README: all listed values are machine-learned estimates of what the stated method would give and should not be cited as calculations or measurements. Some random noise has been added.

The defect binding energy (pair and separate parts all uncharged, positive means bound) for the Au_W substitutional defect and a vacancy left by a missing W atom in adjacent positions in the monolayer WS2 lattice, according to estimated HSE06, is 1.31 eV.
The estimated HSE06 prediction for the binding energy (drop in energy from two distant neutral defects to one neutral pair) of the 1NN complex of a single Bi atom replacing Se with an added W atom on top of the layer in monolayer WSe2 is about 1.0 eV.
Method: estimated HSE06; property: pair binding energy (neutral charge states, negative if unbound); structure: a single Sc interstitial adjacent to the Zn-on-Zr substitution in ZrO2; value: 6.7 eV.
The estimated HSE06 defect-pair binding energy (all species neutral, positive for attraction) for one B atom in place of a host W atom directly beside the Ta-on-W substitution in monolayer WS2 is 0.68 eV.
Here the impurity-modified work of separation for the In(101)/Al-ended 211 MAX-type V2AlC(0001) boundary decorated with S at a dose of 3.1e14 cm^-2 (remark: not checked against measurements) is given by estimated r2SCAN as about 0.4 J/m².
Estimated relaxed work of separation (impurity left on the energetically preferred surface) for a film of Co(0001) on X1 oxyorthosilicate-type La2SiO5(100) with 13.3 atoms/nm² of H at the interface (remark: this method failed a lab check: a work of adhesion's change between two substrates) (estimated r2SCAN+rVV10): about 0.5 J/m².
With the estimated r2SCAN+rVV10 functional, the work of separation (relaxed separated slabs minus the joined interface, per unit area, with the impurity on its preferred side) for the Rh(111)/baddeleyite-type ZrO2(-111) junction incorporating 11.3 H atoms per square nanometre (remark: this method failed a lab check: a work of adhesion's change between two substrates) works out to 0.8 J/m².
The interface segregation energy obtained with estimated r2SCAN for the Hf interstitial at the ScPd3 (relaxed from COD 1523568)/Si(111) interface (remark: an idealized interface) is -3.3 eV.
Turning to one Be atom in place of a host Ge atom at the boundary between Ge(111) and a film of Ir2Si (Co2Si type) (remark: an idealized interface), the estimated r2SCAN interfacial segregation energy amounts to -1.2 eV.
As for substitutional Zn on the Ge site as a nearest neighbour of substitutional Sr on the Si site in SiGe, ordered as zinc blende (the real alloy is random) (remark: all defects neutral), the pair binding energy with estimated HSE06 comes out at 1.5 eV.
With the estimated HSE06 functional, the defect binding energy (pair and separate parts all uncharged, positive means bound) for the Na interstitial adjacent to one Sc atom in an interstitial position in Si works out to about 1.1 eV.
System: TiAl(101) in contact with Al-ended 211 MAX-type Ti2AlN(0001) across an interface containing an amount of C equivalent to 0.57 ML (remark: this method has passed no lab check, and failed one on pairs that react); functional: estimated r2SCAN+rVV10; relaxed separation work (lower of the values for leaving the impurity on the film or on the substrate): 2.9 J/m².
In the case of Cu at a site normally held by Ge as a nearest neighbour of substitutional H on the Si site in SiGe, ordered as zinc blende (the real alloy is random), the binding energy (cost of moving the two defects far apart, all species neutral) from estimated HSE06 is 1.0 eV.
Within estimated r2SCAN, the segregation energy (final minus initial energy as the dopant leaves the semiconductor interior for the best interface site) for the Mn interstitial at the buried interface of ZrNi2Si2 (relaxed from COD 1530965)-covered Si(001) (remark: an idealized interface) comes to -1.3 eV.
The complex binding energy (sum of the two neutral formation energies minus that of the neutral pair) obtained with estimated HSE06 for the Si vacancy immediately neighbouring Br on the C sublattice in 3C-SiC is 6.20 eV.
In this work, the work of adhesion (energy per area to part the interface into relaxed surfaces, leaving the impurity where the energy is lower) for Zr-ended aluminium diboride-type ZrB2(0001) coated with Ag(111), with O at a dose of 6.6e14 cm^-2 at the boundary (remark: this method has passed no lab check, and failed one on pairs that react) at the estimated r2SCAN+rVV10 level is 1.4 J/m2.
Applied to a single S atom replacing Se next to an adsorbed Sc atom in monolayer MoSe2, estimated HSE06 gives the binding energy (energy released when two neutral defects form a neutral pair) as 1.1 eV.
Within the estimated r2SCAN approximation, the relaxed work of separation (impurity left on the energetically preferred surface) for the Nb(110)/LiF(110) (rock salt structure) boundary decorated with H at a coverage of 0.56 ML (remark: not checked against measurements) takes the value 0.51 J/m².
